LiTaAl3CuPd4 (space group #12) was studied in ML-r²SCAN, where its ħω_p equals 4.29 eV.
TiRh5Ga2 (space group #165) was studied in ML-r²SCAN, where its ħω_p equals 2.84 eV.
Within ML-r²SCAN, Mo15S19 (space group #63) is found to have a ħω_p of 0.86 eV.
PuZr2Se4 (space group #12) was studied in ML-r²SCAN, where its ħω_p equals 1.70 eV.
HfSnGa (space group #156) was studied in ML-r²SCAN, where its ħω_p equals 4.97 eV.
Within ML-r²SCAN, Hf3In2N2 (space group #164) is found to have a ħω_p of 4.44 eV.
Within ML-r²SCAN, Mg4NbIr5 (space group P4/mmm) is found to have a ħω_p of 5.59 eV.
Within ML-r²SCAN, Cr4InC3 (space group #194) is found to have a ħω_p of 2.17 eV.